Every entry in this file is a machine-learned estimate of what the listed functional would return, not a calculated or measured result. Some random noise has been added.

The short answer is that the ML-DFT-r2SCAN segregation energy (energy change on moving the dopant from inside the semiconductor to its most stable interface site) for an interface between Zr2Si and Si (111) containing a substitutional Te atom (remark: an idealized interface) is -2.0 eV.
Using ML-DFT-r2SCAN, we find that the interface segregation energy for an extra Nb atom between lattice sites placed at the Gd3Si5 (AlB2 type with ordered vacancies)-on-SiGe (110) interface (remark: an idealized interface) is -2.4 eV.
With ML-DFT-r2SCAN, the dopant segregation energy for the Sn0.6Zn0.4O1.6/Si (001) interface with Ga on the Si sublattice (remark: an idealized interface; a learned potential made the glass) is -0.6 eV.
Evaluating the segregation energy (best interface site versus semiconductor bulk, negative values favour pile-up) for a substitutional Sb atom at the junction of Rh2Si and Si (110) (remark: an idealized interface) with ML-DFT-r2SCAN gives -1.2 eV.
At the ML-DFT-r2SCAN level, the bulk-to-interface transfer energy (dopant energy at the best interface site minus that in the semiconductor) for Na at an interstitial site at the Pd/SiGe (110) interface (remark: an idealized interface) is -2.0 eV.
Our ML-DFT-r2SCAN estimate of the dopant segregation energy (positive if the dopant prefers the semiconductor interior to every interface site) for substitutional In placed at the CaGe-on-Si (001) interface (remark: an idealized interface) is about -1.3 eV.
The entry for the IrSi/Si (110) interface with a substitutional P atom (remark: an idealized interface) records the ML-DFT-r2SCAN best-site segregation energy as -0.44 eV.
As for the PdSi/Ge (111) interface with the S-on-Ge substitution (remark: an idealized interface), the segregation energy (final minus initial energy as the dopant leaves the semiconductor interior for the best interface site) with ML-DFT-r2SCAN comes out at about -2.29 eV.
Based on ML-DFT-r2SCAN, the segregation energy (minimum dopant energy over interface sites minus its energy within the semiconductor) for the Bi-on-Si substitution at the buried interface of Ca-covered Si (001) (remark: an idealized interface) is estimated at -3.2 eV.
Within ML-DFT-r2SCAN, the energy of segregation (dopant at the optimal interface site minus dopant in the semiconductor) for interstitial H at the buried interface of ScTaO4-covered Si (001) (remark: an idealized interface; a learned potential made the glass) comes to about -0.80 eV.
The ML-DFT-r2SCAN functional places the segregation energy for Mg substituting for Si in the interfacial region of CaGe2 (CaSi2 type)/Si (111) (remark: an idealized interface) at -1.1 eV.
For an extra W atom between lattice sites where Os meets Si (110) (remark: an idealized interface), the bulk-to-interface segregation energy expected from ML-DFT-r2SCAN is -2.4 eV.
For a system consisting of an interstitial vanadium atom at the W/SiGe (001) interface (remark: an idealized interface), the ML-DFT-r2SCAN segregation energy (negative when the best interface site is more stable than a site inside the semiconductor) is -2.6 eV.
Density functional theory with ML-DFT-r2SCAN puts the bulk-to-interface transfer energy (dopant energy at the best interface site minus that in the semiconductor) for B on the Si sublattice at the boundary between Si (111) and a film of TiNi2Ga (remark: an idealized interface) at 0.20 eV.
Question: For W at an interstitial site in the interfacial region of CoAl (CsCl type)/Si (001) (remark: an idealized interface), what is the dopant segregation energy (positive if the dopant prefers the semiconductor interior to every interface site) in ML-DFT-r2SCAN? Answer: -2.9 eV.
Applied to substitutional In on the Ge site at the interface of Ge (111) with an overlayer of PtGe2 (remark: an idealized interface), ML-DFT-r2SCAN gives the best-site segregation energy as -1.3 eV.
With ML-DFT-r2SCAN, the segregation energy for the Mn_i defect at the boundary between Si3Ge (001) and a film of HfO2 (remark: an idealized interface; a learned potential made the glass) is 0.3 eV.
The predicted interfacial segregation energy (energy at the preferred interface site, taking the semiconductor interior as zero) for FeGe on Ge (001) with a single Na interstitial at the interface (remark: an idealized interface), using ML-DFT-r2SCAN, is -1.3 eV.
